Provenance: each value below was estimated by a machine-learned model emulating the named method, and none was calculated or measured. Some random noise has been added.

For a defect pair in germanium with a vacant lattice site next to Ru at an interstitial site, estimated HSE06 gives the binding energy (energy released when two neutral defects form a neutral pair) as 3.26 eV.
For a system consisting of interstitial Ti and one Se atom in place of a host As atom side by side in BAs, the estimated HSE06 complex binding energy (sum of the two neutral formation energies minus that of the neutral pair) is 0.7 eV.
Estimated HSE06 neutral-state binding energy for the Sc-on-Si substitution with a single Mo interstitial as its nearest neighbour in Si (Fd-3m): about 2.1 eV.
Entry for the 1NN complex of one Fe atom adsorbed on the sheet with an extra Ta atom on the monolayer in monolayer WS2: estimated HSE06 binding energy (cost of moving the two defects far apart, all species neutral) = about 2.8 eV.
In estimated HSE06, the neutral-pair binding energy (positive when the pair is more stable than its separate neutral parts) associated with a defect pair in quartz-type GeO2 with Ti at an interstitial site next to the Mg_Ge substitutional defect is about 7.2 eV.
[estimated r2SCAN+rVV10] The work of separation after relaxation for an interface holding S impurities at 5.7e14 cm⁻² between Cu(111) and BaO-ended BaZrO3(001) (cubic perovskite structure) (remark: this method failed a lab check: a work of adhesion's change between two substrates) is 0.3 J/m².
The estimated r2SCAN+rVV10 prediction for the relaxed separation work of the Au(111)/Sc2O3(110) (bixbyite structure) junction incorporating O at 2/3 monolayer coverage (remark: this method failed a lab check: a work of adhesion's change between two substrates) is 1.63 J/m2.
[estimated r2SCAN] The bulk-to-interface segregation energy for Co at an interstitial site located at the Ge(110)/HfGe (FeB type) boundary (remark: an idealized interface) is -2.13 eV.
The entry for the nearest-neighbour pair of Cu at an interstitial site and interstitial Ta in germanium records the estimated HSE06 binding energy (energy released when two neutral defects form a neutral pair) as 1.2 eV.
The short answer is that the estimated r2SCAN+rVV10 work of separation for Ni(001) on Y2SiO5(001) (X2 oxyorthosilicate structure) with a sheet density of 1.0e15 S atoms per cm² trapped beneath the film (remark: this method failed a lab check: a work of adhesion's change between two substrates) is 0.76 J/m2.
The pair dissociation energy (energy needed to split the neutral pair into isolated neutral defects) for a pair of adjacent defects in SiGe comprising a single La atom replacing Si and the H_i defect, according to estimated HSE06, is 2.3 eV.
